Estimates from a network trained on simulations (not calculations)

ML-r²SCAN predicts that a (101) slab of CaRh<sub>2</sub>Al<sub>4</sub> (space group P4/ncc) has a work function of 3.5 eV.
ML-r²SCAN gives Sn<sub>3</sub>Pd<sub>13</sub> (space group Amm2) an energy of formation of -0.3 eV/atom.
ML-HSE06 + SOC gives the In<sub>0.5</sub>Ga<sub>0.5</sub>As<sub>0.5625</sub>Sb<sub>0.4375</sub>/In<sub>0.625</sub>Ga<sub>0.375</sub>As<sub>0.625</sub>Sb<sub>0.375</sub> interface (substrate: GaSb(001)) (remark: this method failed a lab check) an electron barrier from the first layer into the second of -0.1 eV.
ML-r²SCAN predicts that the C_In + In_C antisite pair in Hf<sub>4</sub>InGaC<sub>2</sub> (space group R3m) (charge: 0) has an energy to exchange two nearby atoms of 4.9 eV.